Estimated by a model fitted to DFT

[estimated HSE06] cubic BN, Cl_N-Zr_B pair: binding energy (attraction positive) for Cl_N(+1) + Zr_B(0) → Cl_N–Zr_B(+1) = 2.59 eV
[ML-predicted HSE06] rutile GeO2, complex of substitutional Ca on the Ge sublattice and Hf at a Ge site: binding energy (positive if they attract) (Ca_Ge(-1) + Hf_Ge(0) → Ca_Ge–Hf_Ge(-1)) = 0.25 eV
[ML-estimated HSE06] wurtzite AlN (space group P63mc), Cl on N's site next to Mg on Al's site: pair binding energy (Cl_N(+1) + Mg_Al(-1) → Cl_N–Mg_Al(0)) = 1.04 eV
[ML-predicted HSE06] 4H-SiC (space group P63mc), substitutional Ga on the C site as a nearest neighbour of the Cl-on-C substitution: energy gain upon Cl_C(-1) + Ga_C(-1) → Cl_C–Ga_C(-2) = 0.1 eV
[estimated HSE06] Si-I, complex of one Cu atom in an interstitial position and P substituting for Si at nearest-neighbour separation: pair binding energy (P_Si(+1) + Cu_i(+1) → P_Si–Cu_i(+2)) = -0.46 eV
[ML-estimated HSE06] monoclinic HfO2 (space group P21/c), 1NN complex of one P atom in place of a host Hf atom with the N_i defect: binding energy associated with P_Hf(+1) + N_i(+1) → P_Hf–N_i(+2) = 1.25 eV
[surrogate HSE06] Hf0.5Zr0.5O2 in hafnia's polar orthorhombic form, with Hf and Zr in alternate (001) planes, La_Zr-Si_O pair: binding energy (positive if they attract) (La_Zr(-1) + Si_O(+2) → La_Zr–Si_O(+1)) = 0.99 eV
[ML-HSE06] α-Al2O3, single Sc atom replacing Al adjacent to F occupying one O site: binding energy associated with F_O(-1) + Sc_Al(-2) → F_O–Sc_Al(-3) = 2.08 eV
[ML-estimated HSE06] zinc-blende GaAs, nearest-neighbour configuration of Cu substituting for Ga and the Mn interstitial: binding energy (attraction positive) for Cu_Ga(-2) + Mn_i(+1) → Cu_Ga–Mn_i(-1) = 1.07 eV
[ML-predicted HSE06] crystalline InGaZnO4, with Ga and Zn ordered in rows, substitutional tungsten on the indium sublattice beside tungsten at an indium site: binding energy (attraction positive) for W_In(+2) + W_In(+2) → W_In–W_In(+4) = -0.74 eV
[ML-estimated HSE06] β-Ga2O3, Mo on Ga's site next to interstitial Ga: binding energy (Fermi level at the host's own trapped hole's level) = -2.8 eV
[ML-predicted HSE06] tungstenite (WS2) (space group P63/mmc), C on S's site next to C on S's site: complex binding energy for total charge -1 = 0.92 eV